Predictions of a model fitted to DFT (not calculations).

| Crystal | Symmetry | Theory | Result |
|---|---|---|---|
| Ag2Se | Cmcm, orthorhombic | ML-hybrid DFT (HSE06) | high-frequency dielectric constant 8.7 |
| CsMnCuF6 | P321, trigonal | ML-PBEsol+U, on the structure from r2SCAN+U | high-frequency dielectric constant 2.83 |
| LaIO5 | C2/c, monoclinic | ML-DFT (r2SCAN) | high-frequency dielectric constant 3.88 |
| Mg2Ta2V2O9 | P-3c1, trigonal | ML-DFT (r2SCAN) | ε∞ (r2SCAN) 5.33 |
| Ba2Al2As4O11 | I4/mcm, tetragonal | ML-r2SCAN+U and HSE06 | high-frequency dielectric constant 3.10 |
| NaLa14NO35 | P63/mmc, hexagonal | ML-hybrid DFT (HSE06) | high-frequency dielectric constant 3.55 |
| Mg5NiN4 | Pmmn, orthorhombic | ML-hybrid DFT (HSE06) | high-frequency dielectric constant 5.55 |
| AlCrF6 | Fm-3m, cubic | ML-r2SCAN+U and HSE06 | high-frequency dielectric constant 2.11 |